compound & symmetry & functional & heat capacity per unit mass at constant volume and 298 K [J/(g K)] \\
\hline
monoclinic Pb$_2$S$_2$Se$_2$Sn & P2$_1$/m & ML-r2SCAN+rVV10 & 0.220 \\
monoclinic CTl$_2$N$_2$H$_{10}$ & C2 & ML-r2SCAN+rVV10 & 0.393 \\
orthorhombic La-Ni-Bi compound La$_2$NiBi$_2$ & Cmcm & ML-r2SCAN+rVV10 & 0.164 \\
orthorhombic AgLaSSrTe$_2$ & Cmcm & ML-r2SCAN+rVV10 & 0.233 \\